Estimates from a network trained on simulations for materials that may not exist (not calculations).

According to ML-r²SCAN+U, MnCa2SbO6 (I4/mmm) has a highest phonon frequency ω_max of 790 cm^-1.
According to ML-r²SCAN+rVV10, MnCaSe2 (R3m) has a highest phonon frequency ω_max of 265 cm^-1.
At the ML-r²SCAN+U level, Ta2Mn4O9 (P-3c1) shows a highest phonon frequency ω_max of 767 cm^-1.
According to ML-r²SCAN+rVV10, CdZn4MgTe6 (P2_12_12_1) has a highest phonon frequency ω_max of 277 cm^-1.
According to ML-DFT (r2SCAN), Fe6Ge5 (C2/m) has a highest phonon frequency ω_max of 314 cm^-1.
At the ML-r²SCAN+rVV10 level, Cs2Ba2S6 (P2/m) shows a highest phonon frequency ω_max of 509 cm^-1.
At the ML-r²SCAN+U level, W2VTlO8 (R-3m) shows a highest phonon frequency ω_max of 1007 cm^-1.
According to ML-r²SCAN+rVV10, In2BaTe2Se2 (Cccm) has a highest phonon frequency ω_max of 222 cm^-1.
According to ML-r²SCAN+U, Ta2MnZn2O8 (C2/c) has a highest phonon frequency ω_max of 830 cm^-1.
At the ML-r²SCAN+rVV10 level, HgAg2GeSe2S2 (C2/m) shows a highest phonon frequency ω_max of 396 cm^-1.
According to ML-DFT (r2SCAN), PtCoNb2KO9 (P-1) has a highest phonon frequency ω_max of 894 cm^-1.
At the ML-DFT (r2SCAN) level, Ga2SrGe2 (R-3m) shows a highest phonon frequency ω_max of 241 cm^-1.
According to ML-r²SCAN+U+rVV10, SnMnNa2Cl6 (R3) has a highest phonon frequency ω_max of 275 cm^-1.
According to ML-DFT (r2SCAN), Rb2Nb3F9 (C2/m) has a highest phonon frequency ω_max of 588 cm^-1.
According to ML-r²SCAN+U, BiCo2InO6 (R3) has a highest phonon frequency ω_max of 646 cm^-1.
At the ML-DFT (r2SCAN) level, CsOBr (R-3) shows a highest phonon frequency ω_max of 980 cm^-1.
According to ML-r²SCAN+U, V11Mg10I15O12 (P6_3) has a highest phonon frequency ω_max of 599 cm^-1.
At the ML-DFT (r2SCAN) level, Ga6Pt4Ca (P-6m2) shows a highest phonon frequency ω_max of 232 cm^-1.
According to ML-r²SCAN+U, BaTiRa3O6 (R-3c) has a highest phonon frequency ω_max of 592 cm^-1.
According to ML-DFT (r2SCAN), Ba2Ni3 (R32) has a highest phonon frequency ω_max of 229 cm^-1.
At the ML-r²SCAN+U+rVV10 level, V3As2O9 (P4bm) shows a highest phonon frequency ω_max of 1017 cm^-1.
According to ML-r²SCAN+U, KFe3Se2O14Ag6 (R-3m) has a highest phonon frequency ω_max of 847 cm^-1.
At the ML-DFT (r2SCAN) level, LiMg(HgO3)2 (P-1) shows a highest phonon frequency ω_max of 787 cm^-1.
According to ML-DFT (r2SCAN), Au6GaY3Ca4 (Pmc2_1) has a highest phonon frequency ω_max of 194 cm^-1.
At the ML-r²SCAN+U level, K2CoO3 (R-3m) shows a highest phonon frequency ω_max of 787 cm^-1.
At the ML-r²SCAN+rVV10 level, DySeI (Pmmn) shows a highest phonon frequency ω_max of 220 cm^-1.
According to ML-DFT (r2SCAN), Ga5Ta2 (Im-3m) has a highest phonon frequency ω_max of 260 cm^-1.
According to ML-DFT (r2SCAN), EuNaBO3 (C2/m) has a highest phonon frequency ω_max of 1363 cm^-1.
At the ML-DFT (r2SCAN) level, RbCaN3O6 (R3) shows a highest phonon frequency ω_max of 1413 cm^-1.
At the ML-r²SCAN+U level, CoZn2TeO6 (C2/c) shows a highest phonon frequency ω_max of 737 cm^-1.
According to ML-DFT (r2SCAN), La4GePb3O14 (Fd-3m) has a highest phonon frequency ω_max of 641 cm^-1.
At the ML-DFT (r2SCAN) level, A15 trichromium silicide shows a highest phonon frequency ω_max of 433 cm^-1.